Properties predicted by machine learning for known or invented materials.

Q: What does ML-r²SCAN give for the Sr impurity in HCP Co at T = 400 K?
A: The grain-boundary segregation free energy ΔG_seg is -1.9 eV.

Q: What does ML-r2SCAN+rVV10 with HSE06 band edges give for I-4 ZnIn2Te4(100) on I41/amd CaCu2O2(101)?
A: The valence band offset (ZnIn2Te4 relative to CaCu2O2) is -0.1 eV.

Task: estimate the ML-DD-r2SCANH with spin-orbit coupling result for Ag2BeSiTe4 [No. 82].
Answer: predicted band gap 1.7 eV

Task: estimate the ML-r2SCAN+rVV10 with HSE06 band edges result for a Zr(0001) coating on La2SiO5(−101).
Answer: Schottky barrier height for electrons 1.7 eV

Task: estimate the ML-r2SCAN+rVV10 with HSE06 band edges result for Pt(001) on LiCl(110) (rock salt structure).
Answer: Schottky barrier height for electrons 4.4 eV

Task: estimate the ML-r²SCAN result for EuMgRuH6 (europium magnesium ruthenium hydride) [No. 216].
Answer: hole effective mass 23 mₑ

Q: What does ML-r2SCAN+rVV10 give for Ag(001) on ReB2(10−10) (rhenium diboride structure) (remark: this method failed a lab check)?
A: The interface separation energy is 2.7 J/m².

Q: What does ML-HSE06 + spin-orbit coupling give for an In0.8125Al0.125Ga0.0625Sb/In0.75Al0.25Sb heterostructure, coherently strained to (110)-oriented GaSb (remark: this method failed a lab check)?
A: The valence band offset (In0.8125Al0.125Ga0.0625Sb relative to In0.75Al0.25Sb) is 0.1 eV.

Task: estimate the ML-HSE result for CsMgInF6 [Ibam].
Answer: predicted band gap 7.1 eV

Q: What does ML-HSE give for nitrogen on the tellurium site in PbSnTe2 (lead tin telluride) [No. 160] (remark: further charges may be stable)?
A: The trap level Et − Ev (0/-) is 0.0 eV.

Q: What does ML-r2SCAN+rVV10 give for amorphous Sb42Ga23W22Ge13 (remark: a learned potential made the glass)?
A: The formation energy is 0.2 eV/atom.

Q: What does ML-r²SCAN give for La3Mg7Re2Ge4B4 [C2/m] (remark: without LO-TO splitting)?
A: The highest-frequency Γ mode without LO–TO splitting is 789 1/cm.